Estimates for ideal, clean interfaces

tetragonal PaAs2(001) with a cubic TiN(100) overlayer was studied in ML-predicted r2SCAN+rVV10, where its ideal work of separation (W_sep) equals 0.9 J/m2.
Within ML-predicted r2SCAN+rVV10, half-Heusler LiZnP(110) with a η′-Cu6Sn5(100) overlayer (remark: this method failed a lab check: work of separation) is found to have an ideal work of separation (W_sep) of 1 J/m2.
cubic ScS(100) with a tetragonal Sn(110) overlayer was studied in ML-predicted r2SCAN+rVV10, where its ideal work of separation (W_sep) equals 1 J/m2.
Within ML-predicted r2SCAN+rVV10, P6/mmm MgB2(10-10) on P42/mnm MgH2(100) (remark: this method failed a lab check: work of separation) is found to have an ideal work of separation (W_sep) of 3.3 J/m2.